Compound & Method & Remark & Energy of formation [eV atom⁻¹] \\
\hline
non-crystalline Ge7Si27Te66 & ML-r2SCAN+D3 & a learned potential made the glass & 0.0 \\
non-crystalline Ge7As18Te75 & ML-r2SCAN+D3 & a learned potential made the glass & 0.1 \\